Machine-learning estimates, not calculations

With surrogate DFT-HSE06, we obtain for a defect pair of an indium dopant on a zirconium site and a tungsten dopant on a zirconium site in monoclinic zirconium oxide (space group P2<sub>1</sub>/c) an E<sub>bind</sub> (In<sub>Zr</sub>′ + W<sub>Zr</sub><sup>••</sup> -> (In<sub>Zr</sub>–W<sub>Zr</sub>)<sup>•</sup>, energy cost of separating the pair) of 0.6 eV.
Calculations on a defect pair of chlorine at an interstitial site and oxygen at an interstitial site in 4H-carborundum with ML-predicted DFT-HSE06 yield an E<sub>bind</sub> (Cl<sub>i</sub><sup>•</sup> + O<sub>i</sub><sup>×</sup> -> (Cl<sub>i</sub>–O<sub>i</sub>)<sup>•</sup>, energy cost of separating the pair) of 1.21 eV.
With ML-DFT-HSE06, we obtain for a defect pair of a barium dopant on a hafnium site and an iron dopant on a hafnium site in monoclinic hafnium dioxide an E<sub>bind</sub> (Ba<sub>Hf</sub><sup>×</sup> + Fe<sub>Hf</sub>′ -> (Ba<sub>Hf</sub>–Fe<sub>Hf</sub>)′, energy cost of separating the pair) of 1.21 eV.
Calculations on a defect pair of a lanthanum dopant on a gallium site and a phosphorus dopant on an oxygen site in β-gallia with ML-DFT-HSE06 yield an E<sub>bind</sub> (E<sub>F</sub> = E<sub>v</sub> + E<sub>g</sub>/2, energy cost of separating the pair) of 0.07 eV.
With ML-estimated DFT-HSE06, we obtain for a defect pair of nitrogen at an interstitial site and nickel at an interstitial site in elemental silicon an E<sub>bind</sub> (N<sub>i</sub><sup>×</sup> + Ni<sub>i</sub><sup>×</sup> -> (N<sub>i</sub>–Ni<sub>i</sub>)<sup>×</sup>, energy cost of separating the pair) of 0.76 eV.
With surrogate DFT-HSE06, we obtain for Ni on Ga's site next to Ta on Ga's site in wurtzite GaN (space group P63mc) an E<sub>bind</sub> (Ni<sub>Ga</sub>′ + Ta<sub>Ga</sub><sup>••</sup> -> (Ni<sub>Ga</sub>–Ta<sub>Ga</sub>)<sup>•</sup>, energy cost of separating the pair) of 0.95 eV.
Calculations on a defect pair of a sodium dopant on a silicon site and potassium at an interstitial site in α-quartz silicon dioxide with surrogate DFT-HSE06 yield an E<sub>bind</sub> (neutral defects, energy cost of separating the pair) of 8.14 eV.
Calculations on a defect pair of a tin dopant on a zinc site and nitrogen at an interstitial site in zinc(II) oxide with surrogate DFT-HSE06 yield an E<sub>bind</sub> (Sn<sub>Zn</sub><sup>••</sup> + N<sub>i</sub>′ -> (Sn<sub>Zn</sub>–N<sub>i</sub>)<sup>•</sup>, energy cost of separating the pair) of 1.52 eV.
Calculations on a defect pair of an aluminum dopant on a silicon site and potassium at an interstitial site in β-trisilicon tetranitride (space group P6<sub>3</sub>/m) with surrogate DFT-HSE06 yield an E<sub>bind</sub> (Al<sub>Si</sub>′ + K<sub>i</sub>′ -> (Al<sub>Si</sub>–K<sub>i</sub>)′′, energy cost of separating the pair) of -0.17 eV.
Calculations on I on N's site next to Sc on Al's site in wurtzite AlN (space group P63mc) with estimated DFT-HSE06 yield an E<sub>bind</sub> (I<sub>N</sub><sup>•</sup> + Sc<sub>Al</sub><sup>×</sup> -> (I<sub>N</sub>–Sc<sub>Al</sub>)<sup>•</sup>, energy cost of separating the pair) of 0.52 eV.
Calculations on Te on S's site next to interstitial H in 2H-MoS2 (space group P63/mmc) with estimated DFT-HSE06 yield an E<sub>bind</sub> (neutral defects, energy cost of separating the pair) of -0.01 eV.
With ML-estimated DFT-HSE06, we obtain for Se on O's site next to Ti on Mg's site in MgO (space group Fm-3m) an E<sub>bind</sub> (Se<sub>O</sub><sup>••</sup> + Ti<sub>Mg</sub><sup>••</sup> -> (Se<sub>O</sub>–Ti<sub>Mg</sub>)<sup>••••</sup>, energy cost of separating the pair) of -1.23 eV.
With ML-estimated DFT-HSE06, we obtain for a defect pair of a molybdenum dopant on a boron site and vanadium at an interstitial site in h-boron nitride an E<sub>bind</sub> (Mo<sub>B</sub><sup>•</sup> + vanadium<sub>i</sub><sup>••</sup> -> (Mo<sub>B</sub>–vanadium<sub>i</sub>)<sup>•••</sup>, energy cost of separating the pair) of -0.98 eV.
Calculations on Cl on O's site next to Ge on Al's site in α-Al2O3 (space group R-3c) with ML-estimated DFT-HSE06 yield an E<sub>bind</sub> (Cl<sub>O</sub>′ + Ge<sub>Al</sub>′ -> (Cl<sub>O</sub>–Ge<sub>Al</sub>)′′, energy cost of separating the pair) of 2.17 eV.
With ML-estimated DFT-HSE06, we obtain for a defect pair of a calcium dopant on an indium site and a niobium dopant on an indium site in indium gallium zinc oxide (space group P2/m) (ordered alloy) an E<sub>bind</sub> (p-type limit, E<sub>F</sub> = E<sub>v</sub>, energy cost of separating the pair) of 0.27 eV.
Calculations on K on Hf's site next to La on Zr's site in HfZrO4 (space group Pc) (an ordered alloy) with surrogate DFT-HSE06 yield an E<sub>bind</sub> (K<sub>Hf</sub>′ + La<sub>Zr</sub>′ -> (K<sub>Hf</sub>–La<sub>Zr</sub>)′′, energy cost of separating the pair) of 0.2 eV.